Predictions of a model fitted to DFT for known or invented materials (not simulated directly):

Calculations on amorphous Sb25Ge9Se66 with ML-r2SCAN+rVV10 (remark: a learned potential made the glass) yield a density of 4.85 g/cm³. With ML-DFT-HSE06, we obtain for rhombohedral GeNbO₃F₃ in #160 an estimated band gap of 5.25 eV. Calculations on HgTi4O10 in Amm2 with ML-r2SCAN+U and HSE06 yield a static dielectric constant of 43.8. With ML-DFT-r2SCAN, we obtain for a neutral Th vacancy defect in cubic ThMg in #221 (under thorium-rich conditions) a formation energy of 1.87 eV. Calculations on C16H12O5Se in P-1 with ML-r2SCAN+rVV10 yield a hole mass of 6.7 m_e. Calculations on monoclinic Hf₈CrFe₃IrRu₃ (111) in #12 with ML-DFT-r2SCAN yield a surface energy of 2.54 J/m2. With ML-RPBE, we obtain for cubic ScCo₃C (211) in #221 an adsorption energy of H by RPBE of -0.80 eV. With ML-r2SCAN+rVV10, we obtain for NbN(101̄0) (P6̄m2) on top of HfO₂(001) (P4₂/nmc) (remark: this method failed a lab check) a work of separation of 1.40 J/m².